Estimates only: a machine-learned model predicted what each named method would give, and no value below is a calculation or measurement. Some random noise has been added.

Note on the nearest-neighbour pair of substitutional S and Mn at an interstitial site in Si (Fd-3m): defect binding energy (pair and separate parts all uncharged, positive means bound) with ML-predicted HSE06 is 0.96 eV.
In the ML-predicted HSE06 description of Ge (Fd-3m) containing one O atom in an interstitial position attached to a single Sb3V defect, the trap binding energy (last interstitial only, all species neutral, positive if trapped) is 1.0 eV.
For S at an interstitial site at the interface between TiAl2 and Si(001) (remark: an idealized interface), we find the ML-predicted r2SCAN dopant segregation energy (best interface site relative to the semiconductor interior, negative if the interface is preferred) to be about -2.7 eV.
The entry for a single Ca atom replacing Si next to Bi at a site normally held by O in α-quartz SiO2 records the ML-predicted HSE06 binding energy (separated minus paired, all defects neutral) as about 6.9 eV.
The ML-predicted HSE06 result for the total binding energy (fully separated minus clustered, neutral charge states throughout) of a monovacancy with two Te and two Sn substituted in its first shell in Si (Fd-3m) is 6.73 eV.
Using ML-predicted r2SCAN+rVV10, we find that the relaxed adhesion energy (work per area to split the interface, minimized over which surface keeps the impurity) for an interface holding B at 8.8 atoms per nm² between Cr(110) and Ta-ended tungsten carbide-type TaN(10-12) (remark: this method has passed no lab check, and failed one on pairs that react) is 4.7 J/m2.
If ML-predicted r2SCAN is used for C49-TiSi2 on SiGe(110) with Sb on the Si sublattice at the interface (remark: an idealized interface), the resulting interface segregation energy (referenced to the dopant inside the semiconductor, negative if the best interface site attracts it) is -1.29 eV.
Question: For Ga2O3 (C2/m) containing the Zn_Ga substitutional defect and a single Cl atom replacing O as nearest neighbours, what is the pair dissociation energy (energy needed to split the neutral pair into isolated neutral defects) in ML-predicted HSE06? Answer: 4.2 eV.
The ML-predicted HSE06 prediction for the association energy (energy released on pairing, with all species neutral) of the Ag interstitial and the C_i defect in adjacent positions in the SiGe, ordered as zinc blende (the real alloy is random) lattice is 0.9 eV.
For the V_Zn defect in the first coordination shell of the P-on-Zn substitution in ZnSe, the neutral-state binding energy at the ML-predicted HSE06 level of theory is 3.2 eV.
With the ML-predicted r2SCAN+rVV10 functional, the work of adhesion (energy per area to part the interface into relaxed surfaces, leaving the impurity where the energy is lower) for the Ta(110)/Ti-ended 211 MAX-type Ti2AlN(0001) interface after the addition of 11.8 S atoms per square nanometre (remark: this method has passed no lab check, and failed one on pairs that react) works out to 2.87 J/m2.
In the ML-predicted HSE06 description of the nearest-neighbour pair of Te occupying one N site and a single Li interstitial in Si3N4 (P63/m), the neutral binding energy (referenced to the two isolated neutral defects, positive if pairing is favoured) is 0.1 eV.
What does ML-predicted HSE06 give for the neutral binding energy (referenced to the two isolated neutral defects, positive if pairing is favoured) of SiGe, ordered as zinc blende (the real alloy is random) with the W_Ge substitutional defect sitting right next to the Pt-on-Si substitution? 0.78 eV.
In this work, the relaxed work of separation for Cu(111) in contact with scheelite-type HfGeO4(001) across an interface containing Cl at a coverage of 0.54 ML (remark: this method failed a lab check: a work of adhesion's change between two substrates) at the ML-predicted r2SCAN+rVV10 level is 0.38 J/m².
With the ML-predicted HSE06 functional, the pair binding strength (energy by which the neutral pair lies below its separate neutral constituents) for the 1NN complex of a single Bi atom replacing Si with the O_i defect in Si works out to about 0.4 eV.
Result for a layer of Tl(0001) on a substrate of β-gallia-type Ga2O3(100) with 2.1 H atoms per square nanometre sandwiched between them (remark: this method failed a lab check: a work of adhesion's change between two substrates), ML-predicted r2SCAN+rVV10 level, work of separation (relaxed, with the impurity staying on whichever surface gives the lower energy): 0.4 J/m2.
Our ML-predicted r2SCAN+rVV10 estimate of the relaxed work of separation for an overlayer of Cu(111) on anti-CdI2-type Nb2C(01-11) with O at a coverage of 0.58 ML at the buried interface (remark: this method has passed no lab check, and failed one on pairs that react) is 0.8 J/m2.
Next is S substituting for P and interstitial Al on neighbouring sites in zinc-blende InP, where ML-predicted HSE06 puts the neutral binding energy (referenced to the two isolated neutral defects, positive if pairing is favoured) at about 0.1 eV.
